# ML estimates (not simulated directly)

ML-HSE06 + spin-orbit coupling gives the Al$_{0.25}$Ga$_{0.75}$As$_{0.625}$Sb$_{0.375}$/GaAs$_{1-x}$Sb$_{x}$ (x = 0.6875) interface on In$_{0.8125}$Ga$_{0.1875}$P(001) (remark: this method failed a lab check) an E$_{c}$(GaAs$_{0.3125}$Sb$_{0.6875}$) - E$_{c}$(Al$_{0.25}$Ga$_{0.75}$As$_{0.625}$Sb$_{0.375}$) of -0.01 eV. ML-HSE06 + spin-orbit coupling gives AlAs0.4375P0.5625/Al0.75Ga0.25As0.75Sb0.25 on GaAs(001) (remark: this method failed a lab check) an E$_{c}$(Al$_{0.75}$Ga$_{0.25}$As$_{0.75}$Sb$_{0.25}$) - E$_{c}$(AlAs$_{0.4375}$P$_{0.5625}$) of 0.34 eV. ML-HSE06 + spin-orbit coupling predicts that the ZnSe$_{1-x}$Te$_{x}$ (x = 0.3125)/Al$_{x}$Ga$_{1-x}$P (x = 0.625) interface on GaAs(001) (remark: this method failed a lab check) has an E$_{c}$(Al$_{0.625}$Ga$_{0.375}$P) - E$_{c}$(ZnSe$_{0.6875}$Te$_{0.3125}$) of -0.26 eV. ML-HSE06 + spin-orbit coupling predicts that the Al$_{x}$Ga$_{1-x}$Sb (x = 0.5)/CdS$_{1-x}$Se$_{x}$ (x = 0.875) interface on GaAs(001) (remark: this method failed a lab check) has an E$_{c}$(CdS$_{0.125}$Se$_{0.875}$) - E$_{c}$(Al$_{0.5}$Ga$_{0.5}$Sb) of -0.70 eV. ML-HSE06 + spin-orbit coupling predicts that the In$_{0.0625}$Al$_{0.9375}$As$_{0.0625}$P$_{0.9375}$/GaAs$_{1-x}$Sb$_{x}$ (x = 0.3125) interface on GaAs(001) (remark: this method failed a lab check) has an E$_{c}$(GaAs$_{0.6875}$Sb$_{0.3125}$) - E$_{c}$(In$_{0.0625}$Al$_{0.9375}$As$_{0.0625}$P$_{0.9375}$) of 0.33 eV. ML-HSE06 + spin-orbit coupling predicts that the GaAs$_{1-x}$Sb$_{x}$ (x = 0.375)/In$_{0.25}$Al$_{0.75}$As$_{0.75}$P$_{0.25}$ interface on Al$_{0.5625}$Ga$_{0.4375}$P(001) (remark: this method failed a lab check) has an E$_{c}$(In$_{0.25}$Al$_{0.75}$As$_{0.75}$P$_{0.25}$) - E$_{c}$(GaAs$_{0.625}$Sb$_{0.375}$) of -0.25 eV. ML-HSE06 + spin-orbit coupling gives the In$_{x}$Ga$_{1-x}$Sb (x = 0.625)/In$_{x}$Al$_{1-x}$Sb (x = 0.1875) interface on InAs(001) (remark: this method failed a lab check) an E$_{c}$(In$_{0.1875}$Al$_{0.8125}$Sb) - E$_{c}$(In$_{0.625}$Ga$_{0.375}$Sb) of 0.56 eV. ML-HSE06 + spin-orbit coupling gives the In$_{x}$Ga$_{1-x}$Sb (x = 0.0625)/In$_{x}$Al$_{1-x}$As (x = 0.5625) interface on InP(110) (remark: this method failed a lab check) an E$_{c}$(In$_{0.5625}$Al$_{0.4375}$As) - E$_{c}$(In$_{0.0625}$Ga$_{0.9375}$Sb) of -0.22 eV. ML-HSE06 + spin-orbit coupling gives the In$_{x}$Ga$_{1-x}$P (x = 0.5625)/Al$_{0.5}$In$_{0.5}$As$_{0.625}$P$_{0.375}$ interface on GaAs(001) (remark: this method failed a lab check) an E$_{c}$(Al$_{0.5}$In$_{0.5}$As$_{0.625}$P$_{0.375}$) - E$_{c}$(In$_{0.5625}$Ga$_{0.4375}$P) of 0.13 eV. ML-HSE06 + spin-orbit coupling predicts that the In$_{0.0625}$Al$_{0.75}$Ga$_{0.1875}$As$_{0.75}$P$_{0.25}$/In$_{0.6875}$Al$_{0.0625}$Ga$_{0.25}$P interface on GaP$_{0.875}$Sb$_{0.125}$(001) (remark: this method failed a lab check) has an E$_{c}$(In$_{0.6875}$Al$_{0.0625}$Ga$_{0.25}$P) - E$_{c}$(In$_{0.0625}$Al$_{0.75}$Ga$_{0.1875}$As$_{0.75}$P$_{0.25}$) of 0.06 eV. ML-HSE06 + spin-orbit coupling gives the Hg$_{x}$Zn$_{1-x}$Te (x = 0.625)/In$_{x}$Al$_{1-x}$As (x = 0.25) interface on InAs(001) (remark: this method failed a lab check) an E$_{c}$(In$_{0.25}$Al$_{0.75}$As) - E$_{c}$(Hg$_{0.625}$Zn$_{0.375}$Te) of 0.50 eV. ML-HSE06 + spin-orbit coupling predicts that the InAs$_{1-x}$P$_{x}$ (x = 0.3125)/CdS$_{0.375}$Se$_{0.375}$Te$_{0.25}$ interface on Zn$_{0.03}$Cd$_{0.97}$S(110) (remark: this method failed a lab check) has an E$_{c}$(CdS$_{0.375}$Se$_{0.375}$Te$_{0.25}$) - E$_{c}$(InAs$_{0.6875}$P$_{0.3125}$) of 0.10 eV. ML-HSE06 + spin-orbit coupling predicts that the In$_{0.625}$Al$_{0.0625}$Ga$_{0.3125}$P/Ge$_{1-x}$Sn$_{x}$ (x = 0.0625) interface on GaAs(001) (remark: this method failed a lab check) has an E$_{c}$(Ge$_{0.9375}$Sn$_{0.0625}$) - E$_{c}$(In$_{0.625}$Al$_{0.0625}$Ga$_{0.3125}$P) of -0.18 eV. ML-HSE06 + spin-orbit coupling gives the Al$_{x}$Ga$_{1-x}$As (x = 0.875)/Hg$_{0.0625}$Zn$_{0.9375}$Se$_{0.9375}$Te$_{0.0625}$ interface on GaAs(001) (remark: this method failed a lab check) an E$_{c}$(Hg$_{0.0625}$Zn$_{0.9375}$Se$_{0.9375}$Te$_{0.0625}$) - E$_{c}$(Al$_{0.875}$Ga$_{0.125}$As) of -0.33 eV. ML-HSE06 + spin-orbit coupling gives Al0.1875Ga0.8125P/GaAs0.3125P0.6875 on GaAs(001) (remark: this method failed a lab check) an E$_{c}$(GaAs$_{0.3125}$P$_{0.6875}$) - E$_{c}$(Al$_{0.1875}$Ga$_{0.8125}$P) of 0.19 eV. ML-HSE06 + spin-orbit coupling gives the In$_{x}$Ga$_{1-x}$P (x = 0.875)/GaSb interface on InAs(001) (remark: this method failed a lab check) an E$_{c}$(GaSb) - E$_{c}$(In$_{0.875}$Ga$_{0.125}$P) of 0.50 eV. ML-HSE06 + spin-orbit coupling gives the Zn$_{0.4375}$Mg$_{0.5625}$S$_{0.5625}$Se$_{0.4375}$/CdS interface on Si$_{0.25}$Ge$_{0.75}$(001) (remark: this method failed a lab check) an E$_{c}$(CdS) - E$_{c}$(Zn$_{0.4375}$Mg$_{0.5625}$S$_{0.5625}$Se$_{0.4375}$) of -1.12 eV. ML-HSE06 + spin-orbit coupling predicts that In0.6875Ga0.3125As/GaSb on AlAs0.25Sb0.75(001) (remark: this method failed a lab check) has an E$_{c}$(GaSb) - E$_{c}$(In$_{0.6875}$Ga$_{0.3125}$As) of 0.93 eV. ML-HSE06 + spin-orbit coupling gives the Al$_{x}$Ga$_{1-x}$As (x = 0.375)/Hg$_{0.1875}$Zn$_{0.8125}$S$_{0.5}$Se$_{0.5}$ interface on AlAs$_{0.4375}$P$_{0.5625}$(001) (remark: this method failed a lab check) an E$_{c}$(Hg$_{0.1875}$Zn$_{0.8125}$S$_{0.5}$Se$_{0.5}$) - E$_{c}$(Al$_{0.375}$Ga$_{0.625}$As) of -0.63 eV. ML-HSE06 + spin-orbit coupling predicts that CdTe/Cd0.375Mg0.625S0.3125Se0.6875 on Zn0.125Cd0.875Se(001) (remark: this method failed a lab check) has an E$_{c}$(Cd$_{0.375}$Mg$_{0.625}$S$_{0.3125}$Se$_{0.6875}$) - E$_{c}$(CdTe) of -0.06 eV. ML-HSE06 + spin-orbit coupling gives the Zn$_{x}$Cd$_{1-x}$Se (x = 0.5625)/In$_{x}$Al$_{1-x}$As (x = 0.0625) interface on GaAs(001) (remark: this method failed a lab check) an E$_{c}$(In$_{0.0625}$Al$_{0.9375}$As) - E$_{c}$(Zn$_{0.5625}$Cd$_{0.4375}$Se) of 0.56 eV. ML-HSE06 + spin-orbit coupling gives InAs/Zn0.3125Cd0.6875S on InAs0.875Sb0.125(001) (remark: this method failed a lab check) an E$_{c}$(Zn$_{0.3125}$Cd$_{0.6875}$S) - E$_{c}$(InAs) of 0.50 eV. ML-HSE06 + spin-orbit coupling predicts that the In$_{x}$Al$_{1-x}$As (x = 0.8125)/InAs$_{1-x}$P$_{x}$ (x = 0.6875) interface on InP(001) (remark: this method failed a lab check) has an E$_{c}$(InAs$_{0.3125}$P$_{0.6875}$) - E$_{c}$(In$_{0.8125}$Al$_{0.1875}$As) of 0.05 eV. ML-HSE06 + spin-orbit coupling predicts that the In$_{0.0625}$Al$_{0.25}$Ga$_{0.6875}$N/ZnO interface on GaN(0001) (remark: this method failed a lab check) has an E$_{c}$(ZnO) - E$_{c}$(In$_{0.0625}$Al$_{0.25}$Ga$_{0.6875}$N) of -0.49 eV.